Neural-network predictions for real and hypothetical materials (not first-principles results):

Formula; Space group; Method; Mean electron mass [m_e]
monoclinic SbO₂ (antimony(III,V) oxide); Pc, #7; ML-r2SCAN+rVV10; 0.86
orthorhombic SrCs₂Br₃Cl; Immm, #71; ML-r2SCAN+rVV10; 0.40